Surrogate-model predictions

formula & method & remark & work of separation [J/m²] \\
\hline
Al$_{3}$Sc(111) on top of ZrC(110) (rock salt type) & ML-estimated r²SCAN+rVV10 & this method has passed no lab check, and failed one on pairs that react & 3.76 \\
Pm-3m Ti3AlN(110) on P63/mmc SrAgP(10-10) & ML-estimated r²SCAN+rVV10 & this method failed a lab check: work of separation & 2.23 \\